Surrogate-model predictions

Crystal & Space group & System & Functional & Remark & Result \\
\hline
monoclinic ZrO2 & P21/c & complex of an indium atom occupying a zirconium site and strontium replacing a zirconium atom & ML-HSE06 & shallow levels aren't counted & -1/-3 thermodynamic level (from VBM) 1.75 eV \\
zinc-blende GaAs & F-43m & Na replacing a Ga atom beside Na substituting for Ga & estimated HSE06 & - & reaction energy gain for Na_Ga(0) + Na_Ga(0) → Na_Ga–Na_Ga(0) 0.75 eV \\
bixbyite In2O3 & - & nearest-neighbour pair of substitutional Sr on the In site and an interstitial Cu atom & ML-predicted HSE06 & - & binding energy with pair and constituents neutral 2.67 eV \\
cubic BN & - & Al on B's site next to Sn on B's site & ML-HSE06 & - & binding energy for all-neutral constituents -0.02 eV \\
La2O3 & P-3m1 & Sc interstitial [+1], hexagonal & ML-r2SCAN & - & rate-limiting migration barrier 1.33 eV \\
Si-I & - & Pd on Si's site next to interstitial Cl & ML-estimated HSE06 & - & reaction energy gain for Pd_Si(-1) + Cl_i(+1) → Pd_Si–Cl_i(0) 1.25 eV \\
wurtzite AlN & P63mc & boron substituting for aluminum paired with carbon at an aluminum site & ML-estimated HSE06 & shallow levels aren't counted & CBM-referenced depth of ε(+1/0) 1.72 eV \\
4H-SiC & - & vacancy of C next to interstitial F & ML-predicted HSE06 & shallow levels aren't counted & depth of the +2/+1 level below the CBM 2.64 eV \\
polar orthorhombic HfO2 & - & In at a Hf site paired with Lu at a Hf site & ML-predicted HSE06 & shallow levels aren't counted & transition level above valence band (+1/0) 0.44 eV \\
β-Ga2O3 & - & Li_Ga-Sc_Ga complex & ML-HSE06 & shallow levels aren't counted & distance of the -1/-2 level below the conduction band 2.54 eV \\
rutile SnO2 & - & substitutional Ta on the Sn site as a nearest neighbour of the W-on-Sn substitution & ML-estimated HSE06 & - & binding energy (positive if they attract) (Ta_Sn(+1) + W_Sn(0) → Ta_Sn–W_Sn(+1)) 0.19 eV \\
α-GaN & - & nearest-neighbor pair of a Li interstitial and F replacing a N atom & surrogate HSE06 & shallow levels aren't counted & ε(+3/+1) above the valence band maximum 1.96 eV \\
zinc-blende AlAs & F-43m & first-neighbour pair formed by an interstitial H atom and one Ti atom in place of a host Al atom & ML-estimated HSE06 & shallow levels aren't counted & transition level above valence band (+2/0) 0.45 eV \\
zinc-blende CdTe & - & -3 state of N interstitial & surrogate r2SCAN & - & migration enthalpy 1.31 eV \\
bixbyite Y2O3 & - & Fe_i interstitial beside a Ca_Y substitution & ML-HSE06 & - & binding energy of the complex formed via Ca_Y(-1) + Fe_i(+2) → Ca_Y–Fe_i(+1) 0.93 eV \\
hafnon, HfSiO4 & - & In at a site normally held by Si paired with O substituting for Si at nearest-neighbour distance & estimated HSE06 & shallow levels aren't counted & -3/-4 thermodynamic level below the CBM 1.28 eV \\
beta-Si3N4 & P63/m & extra Be atom between lattice sites directly beside P at a site normally held by Si & estimated HSE06 & - & equilibrium binding energy at mid-gap 0.85 eV \\
rutile TiO2 & P42/mnm & nearest-neighbour pair of a vacant O site and the Hf-on-Ti substitution & ML-HSE06 & shallow levels aren't counted & ε(+1/0) − E_V 3.21 eV \\
HfZrO4 & Pc & P at a site normally held by Zr and substitutional La on the Zr site on neighbouring sites, an ordered alloy & ML-predicted HSE06 & shallow levels aren't counted & transition level below conduction band (+2/+1) 5.2 eV \\
MgO & - & interstitial Pt atom carrying total charge 0, rock-salt & estimated r2SCAN & - & migration energy 0.87 eV \\
diamond (C) & - & nearest-neighbour configuration of an interstitial N atom and a single C interstitial & estimated HSE06 & shallow levels aren't counted & 0/-1 charge-state transition energy above the VBM 3.65 eV \\
α-quartz SiO2 & P3221 & Na atom occupying a Si site paired with a Si_i interstitial & surrogate HSE06 & - & energy released by the reaction Na_Si(-3) + Si_i(+1) → Na_Si–Si_i(-2) 4.15 eV \\
Cu2O & Pn-3m & single In atom replacing Cu paired with Ba occupying one Cu site at nearest-neighbour distance & surrogate HSE06 & - & binding energy when E_F lies at the conduction band's bottom 0.04 eV \\
ZnTe & F-43m & F_Te + V_Te complex carrying total charge +3, zinc-blende & estimated r2SCAN & - & migration barrier 1.34 eV \\